Estimates for ideal, clean interfaces

| Formula | Method | Remark | Interface separation energy [J/m^2] |
|---|---|---|---|
| tetrairon nitride (110) (Pm-3m) on top of thallium bromide (100) (Pm-3m) | ML-r2SCAN+rVV10 | this method failed a lab check: work of separation | 0.85 |
| ZrRh3(100) (Pm-3m) on top of hafnium(0001) (P63/mmc) | ML-r2SCAN+rVV10 | - | 6.15 |
| Im-3m Mo(110) on P4mm PbTiO3(100) | ML-r2SCAN+rVV10 | this method failed a lab check: work of separation | 2.27 |
| Fd-3m LiGa(111) on Fm-3m Ir2P(110) | ML-r2SCAN+rVV10 | - | 2.59 |